# Properties predicted by machine learning for materials that may not exist (not calculations)

When monolayer ZrS2 on Rh(111) is calculated with ML-r²SCAN+rVV10, the unrelaxed work of separation is 1.92 J/m². When In0.75Al0.25As0.75P0.25/In0.9375Ga0.0625P on InP(001) is calculated with ML-HSE06 with spin–orbit coupling (remark: this method failed a lab check), the hole barrier from the first layer into the second is 0.24 eV.